Formula  Space group  Theory  Energy separation ΔE to the next valence band [eV]
rhombohedral RbKGa2H8  R-3, No. 148  ML-DFT (r2SCAN)  0.010
rhombohedral CrSn3(PO4)6  R3, No. 146  ML-DFT (r2SCAN)  0.001
orthorhombic Rb2TlZn2AgTe2  Imma, No. 74  ML-r2SCAN+rVV10  0.335
orthorhombic BaNd2S4  Pnma, No. 62  ML-r2SCAN+rVV10  0.006
AgGaSi4O10  P2/c  ML-DFT (r2SCAN)  0.000
Na6Ce2Y3Np5Ga4O30  P-1  ML-DFT (r2SCAN)  0.086
rhombohedral Al6CrO12  R-3, No. 148  ML-DFT (r2SCAN)  0.012
Rb3Bi3ZrS8  R-3m  ML-r2SCAN+rVV10  0.008
RbCsGa2H8  R-3  ML-DFT (r2SCAN)  0.011
monoclinic Pa2Al2GePd2O14  Cm, No. 8  ML-DFT (r2SCAN)  0.144
rhombohedral Mg2TiGa6O11  R-3m, No. 166  ML-DFT (r2SCAN)  0.197
monoclinic NaAu3Hf2O6  Cm, No. 8  ML-DFT (r2SCAN)  0.139
orthorhombic HgPSe  Pbca, No. 61  ML-DFT (r2SCAN)  0.001
Sr2HOCl  C2/m  ML-r2SCAN+rVV10  0.080
trigonal GeAs4Te7  P-3m1, No. 164  ML-r2SCAN+rVV10  0.107
monoclinic CsH2VO4  P21/c, No. 14  ML-DFT (r2SCAN)  0.000
monoclinic K2TiSb2Te6  C2/m, No. 12  ML-r2SCAN+rVV10  0.465
rhombohedral Mg4N2Se  R-3, No. 148  ML-DFT (r2SCAN)  0.010
Zn12In10Hg8S35  P63/mmc  ML-DFT (r2SCAN)  0.002
CaBe2Zn6As2O14  R3m  ML-DFT (r2SCAN)  0.002
trigonal RbSrBiBr6  P-31c, No. 163  ML-r2SCAN+rVV10  0.000
PbLa2F2  P-3m1  ML-r2SCAN+rVV10  0.011
monoclinic Sr2InIO6  C2/m, No. 12  ML-DFT (r2SCAN)  1.403
orthorhombic SrCaNd2Cd2O7  Imm2, No. 44  ML-DFT (r2SCAN)  0.047
trigonal LiYMo3O8  P3m1, No. 156  ML-r2SCAN+U  0.011
hexagonal strontium yttrium tantalate (Sr2YTaO6)  P-6m2, No. 187  ML-DFT (r2SCAN)  0.045
rhombohedral NaClI2  R-3m, No. 166  ML-r2SCAN+rVV10  0.001
rhombohedral Al3NbO6  R-3m, No. 166  ML-DFT (r2SCAN)  0.079
rhombohedral TlAsTeS  R3m, No. 160  ML-r2SCAN+rVV10  0.993
monoclinic C7H8O5  C2/c, No. 15  ML-DFT (r2SCAN)  0.001
monoclinic C8H9N5O2Se  C2/c, No. 15  ML-r2SCAN+rVV10  0.002
Zr2TiNi4Sb4  I-42m  ML-DFT (r2SCAN)  0.008